Rough figures, taken from calculations and perturbed at random

According to approximate HSE06, La on Al's site next to Si on Al's site in alpha-Al2O3 [R-3c] has an association energy for (La_Al-Si_Al)[3+] formed from La_Al[2+] + Si_Al[+] (energy released on pairing) of -0.12 eV.
According to approximate HSE06, Zn on Al's site next to Zn on Al's site in wurtzite AlN [P63mc] has a (+/0) donor level above the valence band of 0.08 eV.
At the approximate HSE06 level, a hafnium–magnesium defect pair (HfGa–MgGa) in β-Ga2O3 [C2/m, monoclinic] shows an association energy for (Hf_Ga-Mg_Ga)[0] formed from Hf_Ga[+] + Mg_Ga[−] (energy released on pairing) of 0.54 eV.
According to approximate HSE06, a zirconium–copper defect pair (Zr_Hf–Cu_i) in monoclinic HfO2 [P2_1/c, monoclinic] has a (3+/2+) triple donor level above the valence band of 0.48 eV.
According to approximate HSE06, a bismuth–indium defect pair (BiGe–InGe) in Ge has an association energy for neutral pair from neutral constituents (energy released on pairing) of 1.64 eV.
According to approximate HSE06, a germanium–hafnium defect pair (GeLa–HfLa) in hexagonal La2O3 [P-3m1, trigonal] (remark: the host may rearrange around Ge_La–Hf_La(0); a level of Hf_La(0) may be missing) has an association energy for neutral pair from neutral constituents (energy released on pairing) of 2.56 eV.
At the approximate HSE06 level, a tungsten–hydrogen defect pair (W_Hf–H_i) in ordered Hf0.5Zr0.5O2 [Pc, monoclinic] (modeled as an ordered alloy) shows an association energy for (W_Hf-H_i)[0] formed from W_Hf[+] + H_i[−] (energy released on pairing) of 1.01 eV.
According to approximate HSE06, a copper–tin defect pair (CuZn–SnZn) in ZnO has an association energy for (Cu_Zn-Sn_Zn)[+] formed from Cu_Zn[0] + Sn_Zn[+] (energy released on pairing) of 1.08 eV.